# Neural-network predictions for real and hypothetical materials (not first-principles results)

Q: What does ML-DD-RSH-CAM give for a Zr atom occupying a Ti lattice site in Sr6TiO8 in Fm-3m, #225 (remark: further charges may be stable)?
A: The ε(0/+) − E_v is 1.56 eV.

Q: What does ML-HSE06 with spin–orbit coupling give for the InxAl1−xN (x = 0.0625)–AlxGa1−xN (x = 0.75) heterointerface, strained to MgO (0001) (remark: this method failed a lab check)?
A: The conduction band discontinuity ΔE_c (positive if higher in the second layer) is -0.03 eV.

Task: estimate the ML-r2SCAN result for Ca2Sn5N8 in Cc.
Answer: orientation-averaged linear expansion coefficient α(300 K) 4.3 ppm/°C

Q: What does ML-r2SCAN give for K6Ti7Ta9O42 in P3, #143?
A: The modulus of rigidity is 44.9 GPa.

Task: estimate the ML-r²SCAN with HSE06 band edges result for a P-on-Cu antisite in YCuZnP2 in Pnma, #62 (remark: further charges may be stable).
Answer: ε(0/+) − E_v 0.32 eV

Q: What does ML-r2SCAN give for a (0 1 0)-oriented surface of Ra3Ac2GeS4 in Cm, #8?
A: The surface energy is 0.52 J/m^2.

Q: What does ML-r²SCAN+rVV10 with HSE06 band edges give for a film of cubic ZnGa2O4 (100) on hexagonal YCuO2 (10-10)?
A: The valence band discontinuity ΔE_v (positive if higher in the film) is -2.46 eV.

Q: What does ML-r2SCAN give for a-Ge–Sc–O–N (24.7 at.% Ge, 13.9 at.% Sc, 43.6 at.% O and 17.8 at.% N) (remark: a learned potential made the glass)?
A: The formation energy is -2.09 eV per atom.

Task: estimate the ML-r2SCAN result for GdFeGa2 in Cmmm, #65.
Answer: free-carrier plasma frequency 3.00 eV

Q: What does ML-RPBE give for the (210) surface of TiB in Pnma?
A: The DFT (RPBE) adsorption energy for N* is -1.89 eV.

Q: What does ML-r²SCAN with HSE06's shift give for a-B–Mg–O–N (33.2 at.% B, 12.3 at.% Mg, 39.2 at.% O and 15.3 at.% N) (remark: a learned potential made the glass; this method failed a lab check)?
A: The predicted Tauc gap is 5.50 eV.

Q: What does ML-r²SCAN+rVV10 give for a (10-10)-oriented surface of LuZnCd3BiO7 in R3c, #161?
A: The surface energy is 1.00 J/m^2.

Task: estimate the ML-r²SCAN+rVV10 result for CrTh3O8 in R-3m, #166 (remark: without LO-TO splitting).
Answer: top zone-centre optical mode 681 1/cm

Task: estimate the ML-r2SCAN result for CaAgAlF6 in P42nm, #102 (remark: without LO-TO splitting).
Answer: top zone-centre optical mode 628 1/cm

Task: estimate the ML model of a dielectric-dependent hybrid with spin–orbit coupling result for β-Ga2O3/β-Al0.25Ga1.75O3 on β-Al1.5In0.25Ga0.25O3(001) (remark: this method failed a lab check).
Answer: conduction band discontinuity ΔE_c (positive if higher in the second layer) 0.20 eV

Task: estimate the ML-HSE06 result for a (0 0 1)-oriented surface of CrWO4 in Cmmm, #65 (from the bulk band edges).
Answer: VBM depth below vacuum 5.08 eV